Surrogate-model predictions

Within ML-HSE06, Pt interstitial in charge state 0 in zinc-blende GaSb is found to have a kinetic barrier to long-range diffusion of 0.54 eV.
W migration by the interstitial mechanism in In2O3 [Ia-3] (bixbyite, charge +3) was studied in estimated r2SCAN, where its migration energy equals 1.75 eV.
Within ML-predicted r2SCAN, interstitial Fe atoms, q = +2 in ZrSiO4 (zircon-type) is found to have a migration barrier of 0.48 eV.
Within ML-estimated r2SCAN, Zr(i)(+4) in bixbyite Sc2O3 is found to have a kinetic barrier to long-range diffusion of 2.37 eV.
B atom at an interstitial site in fcc Ir was studied in ML-estimated r2SCAN, where its energy barrier for diffusion (excluding formation) equals 1.31 eV.
Vanadium migration by the interstitial mechanism in InGaZnO4 [P2/m] (ordered crystalline, charge +3) was studied in ML-predicted HSE06, where its migration barrier equals 1.15 eV.
Within ML-predicted r2SCAN, Cl hopping via vacancies in Rh [Fm-3m] (fcc, on Rh's site, paired with a vacancy of Rh) is found to have a hopping barrier for long-range diffusion of 1.31 eV.
Within ML-predicted r2SCAN, vacancy-mediated Cu diffusion in NiSi2 [Fm-3m] (fluorite-type, on Si's site, paired with a vacancy of Si) is found to have a migration barrier of 1.66 eV.
Al-site Nb with an adjacent Al vacancy [-1] in Al2O3 (θ-phase) was studied in ML-estimated HSE06, where its migration barrier equals 2.76 eV.
The +3 state of Ti(i) in Y2O3 (bixbyite) was studied in surrogate r2SCAN, where its migration barrier equals 1.87 eV.
Within estimated r2SCAN, the -4 state of Be on the B site paired with a B vacancy in zinc-blende BAs is found to have a kinetic barrier to long-range diffusion of 3.5 eV.
Diffusing Ta interstitials with charge +2 in zinc-blende ZnS was studied in surrogate r2SCAN, where its migration barrier equals 1.01 eV.